Machine-learning estimates (not simulated directly):

According to ML-r2SCAN on a learned potential's paths, molybdenum vacancy migration in Ta₃Mo₂ (R3̄m) (path: the easiest) has a barrier height for migration of 2.03 eV. According to ML-r2SCAN on a learned potential's paths, chlorine vacancy migration in GdMoSe₄Cl (C2/m) (ion charge: -1, path: the easiest) has a barrier height for migration of 1.11 eV. At the ML-r2SCAN on a learned potential's paths level, gallium vacancy migration in D022 TaGa₃ (path: the easiest) shows a barrier height for migration of 0.81 eV. At the ML-HSE06 on a learned potential's paths level, lutetium vacancy migration in TmLuO₂(O₂) (P2₁/m) (ion charge: 2, path: the easiest) shows a barrier height for migration of 2.70 eV. According to ML-HSE06 on a learned potential's paths, strontium vacancy migration in Sr₂CoTaO₆ (C2/m) (ion charge: 2, path: the easiest) has a barrier height for migration of 3.48 eV. According to ML-r2SCAN on a learned potential's paths, Y migration by the vacancy mechanism in Sr3Y2P4 (C2/m) (path: the easiest) has a barrier height for migration of 1.43 eV. According to ML-r2SCAN on a learned potential's paths, Sr migration by the interstitial mechanism in Sr6Ca3Po2SeO3 (P21/m) (charge: 2, path: the easiest) has a barrier height for migration of 0.61 eV. According to ML-r2SCAN on a learned potential's paths, germanium vacancy migration in BaGe (barium monogermanide) (P2₁/c) (path: the easiest) has a barrier height for migration of 1.23 eV. At the ML-HSE06 on a learned potential's paths level, Se migration by the interstitial mechanism in Sb2Se3 (C2/m) (path: the easiest) shows a barrier height for migration of 0.36 eV. At the ML-HSE06 on a learned potential's paths level, barium vacancy migration in BaNb₂O₆ (barium metaniobate) (P4/mmm) (ion charge: 3, path: the easiest) shows a barrier height for migration of 3.92 eV. According to ML-r2SCAN+rVV10 on a learned potential's paths, Mgᵢ migration in AgMg₂InS₄ (Cm) (ion charge: 2, path: the easiest) has a barrier height for migration of 0.64 eV. According to ML-HSE06 on a learned potential's paths, barium vacancy migration in BaAl₂O₄ (barium monoaluminate) (P2₁/m) (ion charge: 2, path: the easiest) has a barrier height for migration of 1.15 eV. At the ML-r2SCAN on a learned potential's paths level, cobalt vacancy migration in Mo₇Co₆ (R3̄m) (path: the easiest) shows a barrier height for migration of 1.56 eV. At the ML-r2SCAN+rVV10 on a learned potential's paths level, Teᵢ migration in AcInTe (P4/nmm) (path: the easiest) shows a barrier height for migration of 0.49 eV. At the ML-r2SCAN on a learned potential's paths level, molybdenum vacancy migration in Mo₂CAs (P6₃/mmc) (path: the easiest) shows a barrier height for migration of 3.06 eV. At the ML-HSE06 on a learned potential's paths level, Yᵢ migration in Y₂Rh₂Se₃S₃ (P1̄) (ion charge: 3, path: the easiest) shows a barrier height for migration of 1.70 eV. According to ML-r2SCAN on a learned potential's paths, niobium vacancy migration in CaNb₆O₁₆ (Amm2) (ion charge: 2, path: the easiest) has a barrier height for migration of 2.37 eV. According to ML-HSE06 on a learned potential's paths, bromine vacancy migration in C₁₂H₁₁BrO₂ (P2₁) (ion charge: 2, path: the easiest) has a barrier height for migration of 0.93 eV. At the ML-r2SCAN on a learned potential's paths level, Irᵢ migration in RuIrF₆ (P312) (ion charge: 2, path: the easiest) shows a barrier height for migration of 1.21 eV. At the ML-HSE06 on a learned potential's paths level, Ta migration by the vacancy mechanism in BaTa2O6 (P63/mcm) (charge: 2, path: the easiest) shows a barrier height for migration of 2.37 eV. According to ML-r2SCAN+U on a learned potential's paths, lithium vacancy migration in LiMnFeCl₆ (P321) (ion charge: 1, path: the easiest) has a barrier height for migration of 0.53 eV. According to ML-HSE06 on a learned potential's paths, Sb migration by the interstitial mechanism in Tb4GaSbS9 (Aea2) (charge: 1, path: the easiest) has a barrier height for migration of 0.60 eV. At the ML-HSE06 on a learned potential's paths level, Fᵢ migration in BaPtF₄ (Cmc2₁) (ion charge: -1, path: the easiest) shows a barrier height for migration of 0.31 eV. At the ML-r2SCAN on a learned potential's paths level, Cuᵢ migration in CuAlSe₂ (copper aluminium diselenide) (I4̄2d) (ion charge: 1, path: the easiest) shows a barrier height for migration of 0.07 eV. According to ML-HSE06 on a learned potential's paths, fluorine vacancy migration in MgRhF₆ (R3̄) (ion charge: -1, path: the easiest) has a barrier height for migration of 0.64 eV. According to ML-r2SCAN on a learned potential's paths, oxygen vacancy migration in MgCo₂AsO₆ (Cmc2₁) (ion charge: -2, path: the easiest) has a barrier height for migration of 0.83 eV. At the ML-r2SCAN on a learned potential's paths level, vanadium vacancy migration in V₃Nb (Pm3̄n) (path: the easiest) shows a barrier height for migration of 0.36 eV. According to ML-r2SCAN on a learned potential's paths, tantalum vacancy migration in BaSrAlTaO₆ (P4/nmm) (ion charge: 2, path: the easiest) has a barrier height for migration of 3.99 eV. At the ML-r2SCAN+rVV10 on a learned potential's paths level, Ag migration by the interstitial mechanism in AgGa3As2Te2 (P-4m2) (charge: 1, path: the easiest) shows a barrier height for migration of 0.13 eV. According to ML-r2SCAN on a learned potential's paths, Fe migration by the interstitial mechanism in Fe2CoSiNiGe (C2/m) (path: the easiest) has a barrier height for migration of 0.53 eV. At the ML-HSE06 on a learned potential's paths level, Taᵢ migration in SnTaO₄ (Pnna) (ion charge: 1, path: the easiest) shows a barrier height for migration of 1.98 eV. According to ML-HSE06 on a learned potential's paths, O migration by the vacancy mechanism in C13H11BrO2S (P-1) (charge: -2, path: the easiest) has a barrier height for migration of 1.08 eV.